Estimates, from a fitted model

# ML-estimated volume per atom [Å³]; ML-estimated polycrystalline bulk modulus [gigapascals]; ML-estimated formation enthalpy [eV/atom]; ML-estimated Debye temperature Θ_D [K]; ML-estimated isotropic shear modulus [GPa]
Cs<sub>3</sub>BiCl<sub>5.85</sub>Br<sub>0.15</sub> is 37 13.3 -1.79 131 6.7
EuTiTaSe6 is 24 42.1 -1.26 190 21.1
F<sub>4</sub>GeH<sub>18</sub>P<sub>2</sub>Te<sub>6</sub> is 16.1 11.3 -0.47 174 5.8
In<sub>2</sub>Ta is 22 96 -0.02 239 52
Cl<sub>6</sub>H<sub>8</sub>N<sub>2</sub>Re is 14.3 15.0 -0.68 227 7.8
Zn2CdSeO6 is 13.0 86 -1.38 333 31.6
CrFe<sub>3</sub>Ga<sub>7</sub>S<sub>15</sub> is 20 48.6 -0.86 299 25.0
Ba3Ag2Cr4F20 is 14.0 47.8 -3.17 291 23.9
AsCuHf<sub>6</sub>N<sub>4</sub>O<sub>2</sub>S<sub>6</sub> is 15.8 140 -1.76 323 55
CaZn is 26 34.1 -0.24 263 17.6
Br<sub>6</sub>CsTb<sub>4</sub> is 32 24.6 -1.75 157 13.5
Ho<sub>2</sub>PtRb<sub>4</sub>S<sub>4</sub>Se<sub>3</sub> is 28 35.8 -1.54 199 19.4
AgS<sub>2</sub>Y is 23 61 -1.57 244 22.5
N<sub>6</sub>PRbSe<sub>2</sub> is 19.3 15.1 0.06 210 9.1
F<sub>2</sub>Ga<sub>2</sub>Ge<sub>2</sub>MgO<sub>7</sub> is 11.6 122 -2.43 508 58
CdNb<sub>9</sub>Sn<sub>7</sub> is 19.9 134 -0.23 328 72
Er<sub>2</sub>O<sub>13</sub>Ru<sub>2</sub>S<sub>2</sub> is 12.3 95 -2.13 386 44.8
Al<sub>3</sub>As<sub>4</sub>O<sub>12</sub>Yb is 14.2 68 -2.46 398 34.5
CsNO<sub>3</sub>Ru is 19.1 26.4 -1.00 190 11.9
NdP<sub>2</sub>Pt<sub>2</sub> is 16.9 151 -1.09 272 60
Cu<sub>0.11</sub>Ag<sub>0.89</sub>I is 33 25.0 -0.32 107 6.7
Li<sub>2</sub>Mg<sub>3</sub>Re<sub>2</sub>Si<sub>2</sub>W is 16.0 107 -0.20 351 65
KNa<sub>3</sub>Se<sub>2</sub> is 27 23.8 -1.26 255 13.6
Cl<sub>6</sub>La<sub>2</sub>MnO<sub>25</sub> is 13.9 37.7 -0.79 295 15.9
NaBiCaO3 is 15.6 52 -2.06 300 29.6
Tb<sub>2</sub>Au<sub>4.8</sub>W<sub>0.2</sub>F<sub>21</sub> is 15.6 23.8 -2.04 171 11.7
CoIn<sub>4</sub>Yb is 22 73 -0.31 220 35.8
CuPYb is 17.4 95 -0.98 296 50.1
Br<sub>9</sub>Nb<sub>2</sub>Se<sub>4</sub>Tl<sub>5</sub> is 30 19.0 -0.88 127 9.0
Pr2.7Y0.3Fe5O12 is 12.4 149 -2.53 476 64
Fe<sub>4</sub>H<sub>6</sub>N<sub>8</sub>O<sub>8</sub>Se<sub>3</sub> is 12.9 24.5 -0.46 265 12.8
BaSi2H2O4 (P43212) is 13.9 38.9 -2.35 369 24.4